ML-r2SCAN+rVV10 gives P63/mmc Co(0001) on Pmn21 Ag3AsS4(010) (remark: this method failed a lab check) an interfacial work of separation of 2.04 J/m2.

an ML model of a dielectric-dependent hybrid + spin-orbit coupling gives Sr0.5Pb0.5Hf0.25Ti0.75O3/LaScO3 on BaSn0.5Ge0.5O3(001) (remark: this method failed a lab check) a conduction band offset (LaScO3 relative to Sr0.5Pb0.5Hf0.25Ti0.75O3) of 2.59 eV.